{"formula": "orthorhombic AcMg2N4Nb", "sg": "No. 31", "case": "v_N defect", "xc": "ML-hybrid DFT (HSE06)", "remark": "further charges may be stable", "(+1/0) donor level above the valence band [eV]": 2.81}
{"formula": "monolayer GeSe on Pt(111)", "xc": "ML-r²SCAN+rVV10 with HSE06 band edges", "remark": "this method failed a lab check", "n-type SBH [eV]": 1.04}
{"formula": "triclinic H16C13N10O7", "sg": "No. 2", "xc": "ML-r²SCAN0", "remark": "without LO-TO splitting", "ω_max(Γ) [cm^-1]": 3535}
{"formula": "amorphous Ge0.9Dy0.1O1.95 on SiGe", "xc": "ML-r²SCAN with hybrid band edges", "remark": "a learned potential made the glass; this method failed a lab check; 4f levels left out", "conduction band step from SiGe to Ge0.9Dy0.1O1.95 [eV]": 0.84}
{"formula": "P21/c HfO2(10-1) with a Pnma Cd2GeAs4(001) overlayer", "xc": "ML-r²SCAN+rVV10", "remark": "this method failed a lab check", "work of separation [J m⁻²]": 0.71}
{"formula": "RhSn2 contact to AlSb(001)", "xc": "ML-r²SCAN with HSE06 band edges", "remark": "this method failed a lab check", "n-type SBH [eV]": 0.95}
{"formula": "R-3 CaPdF6(10-11) with an I4/mcm Ta2Ni(110) overlayer, lattice match 2", "xc": "ML-r²SCAN+rVV10", "remark": "this method failed a lab check", "work of separation [J m⁻²]": 6.43}
{"formula": "interface of BaHf0.25Ti0.75O3 with LaScO3 grown on PbHf0.25Ti0.75O3(001)", "xc": "an ML model of a dielectric-dependent hybrid + spin-orbit coupling", "remark": "this method failed a lab check", "conduction band step from BaHf0.25Ti0.75O3 to LaScO3 [eV]": 2.81}
{"formula": "cubic ordered GaAs0.75P0.25", "sg": "No. 215", "case": "Al_Ga defect", "xc": "ML-r²SCAN with HSE06 band edges", "remark": "further charges may be stable", "(+1/0) donor level above the valence band [eV]": 0.01}
{"formula": "cubic IO", "sg": "No. 225", "xc": "ML-DFT (r2SCAN)", "B_0 [GPa]": 54}
{"formula": "Tl2CoBr4", "sg": "P21/m", "xc": "ML-r²SCAN+U+rVV10", "formation enthalpy [eV atom⁻¹]": -0.81}
{"formula": "monolayer MoSi2N4 on Cu(111)", "xc": "ML-r²SCAN+rVV10", "unrelaxed separation energy per unit area [J m⁻²]": 0.44}
{"formula": "orthorhombic Hg3La3Ti2", "sg": "No. 63", "xc": "ML-DFT (r2SCAN)", "formation enthalpy [eV atom⁻¹]": -0.29}
{"formula": "Mg6Zr9ScN6", "sg": "I-4m2", "case": "(100) surface", "xc": "ML-DFT (LDA)", "WF [eV]": 3.60}
{"formula": "amorphous germanium-tellurium-sulfur (30 at.% Ge, 5 at.% Te and 65 at.% S)", "xc": "ML-hybrid DFT (HSE06)", "remark": "a learned potential made the glass", "estimated band gap excluding tail states [eV]": 2.84}
{"formula": "rhombohedral Ge3In4Ta21Te7", "sg": "No. 166", "xc": "ML-r²SCAN+rVV10", "G [GPa]": 38.4}
{"formula": "monoclinic CaF6Nb", "sg": "No. 5", "case": "(10-1)-oriented surface, from the bulk band edges", "xc": "ML-hybrid DFT (HSE06)", "ionisation energy [eV]": 5.87}
{"formula": "monoclinic LaOS", "sg": "No. 14", "case": "(10-2)-oriented surface", "xc": "ML-DFT (r2SCAN)", "surface formation energy [J m⁻²]": 0.67}
{"formula": "Fm-3m Sc(100) with a R-3m NaHoS2(0001) overlayer", "xc": "ML-r²SCAN+rVV10", "remark": "this method failed a lab check", "work of separation [J m⁻²]": 0.89}
{"formula": "monoclinic ordered Sr0.2Ca0.8S", "sg": "No. 12", "xc": "ML-r²SCAN+rVV10", "G [GPa]": 42.1}
{"formula": "orthorhombic CoIn2Y", "sg": "No. 63", "xc": "ML-DFT (r2SCAN)", "ħω_p [eV]": 2.79}
{"formula": "monoclinic Cl2H14O4PbSi14", "sg": "No. 13", "case": "(102)-oriented surface, from the bulk band edges", "xc": "ML-hybrid DFT (HSE06)", "ionisation energy [eV]": 5.90}
{"formula": "Ba2MgCuTe4", "sg": "R3m", "xc": "ML-DFT (r2SCAN)", "B_0 [GPa]": 34.5}
{"formula": "TaOsS4 (2L)", "xc": "ML-r²SCAN+rVV10", "remark": "this method failed a lab check", "work of separation [J m⁻²]": 0.362}